Approximate values from a learned model for possibly hypothetical materials (not simulated directly)

compound  space group  theory  effective mass of electrons [m0]
Rb₃Sm(PO₄)₂  P2₁/m, no. 11  ML-r2SCAN meta-GGA  0.6